Estimated by a model fitted to DFT

At the ML-predicted HSE06 level, substitutional S on the Te site directly beside a single C atom replacing Te in zinc-blende CdTe (F-43m) (remark: shallow levels aren't counted) shows a ε(+2/0) − E_V of 0.02 eV.

According to estimated HSE06, P substituting for Y with an interstitial H atom as its nearest neighbour in cubic Y2O3 (Ia-3) has a binding energy with pair and constituents neutral of 3.01 eV.